Approximate values: calculated results with some random noise added.

Question: For N replacing O in rutile SnO2 (P42/mnm), what is the metastable (+/0) thermodynamic transition level below the conduction band edge in approximate DFT-HSE06? Answer: 3.15 eV.
Question: For In0.875Al0.125Sb/In0.125Al0.1875Ga0.6875Sb on In0.5625Al0.4375Sb(001), what is the CBO (In0.125Al0.1875Ga0.6875Sb − In0.875Al0.125Sb) in approximate HSE06 with spin–orbit coupling? Answer: about -0.09 eV.
In the case of C on Si's site next to interstitial Li in diamond cubic Si (Fd-3m), the binding energy of the complex (energy cost of separating the pair) for (C_Si-Li_i)^{+} formed from C_Si^{0} + Li_i^{+} from approximate DFT-HSE06 is -0.1 eV.
Going by approximate DFT-r2SCAN, the (3+/2+) thermodynamic transition level above the valence band edge for B replacing Al next to the N self-interstitial in 2H-AlN should be -0.2 eV.
In the approximate DFT-HSE06 description of C replacing O next to Zn replacing Al in α-Al2O3, the metastable (0/-) thermodynamic transition level below the conduction band edge is 4.37 eV.
Approximate r2SCAN with hybrid band edges puts the electron barrier height for the Dy0.6Hf0.4O1.7–SiGe3 interface (remark: a learned potential made the glass; this method failed its lab check; 4f levels left out) at about 1.7 eV.
For CoPb on SiO2 (remark: a learned potential made the glass; doubtful), approximate r2SCAN with HSE06 band edges gives the p-type Schottky barrier height as about 5.24 eV.
System: R-3m Pt2Te3(0001) on P-3m1 La2O2S(0001) (remark: this method failed a lab check: a barrier's change between two metals on one substrate); functional: approximate r2SCAN+rVV10 with HSE06 band edges; p-type Schottky barrier height: 0.9 eV.
For N replacing O in Hf1 O4 Si1 (I41/amd) (remark: N_O(+5) may not be converged; the host may rearrange around N_O(+5)), we find the approximate DFT-HSE06 (5+/2+) thermodynamic transition level below the conduction band edge to be 6.40 eV.
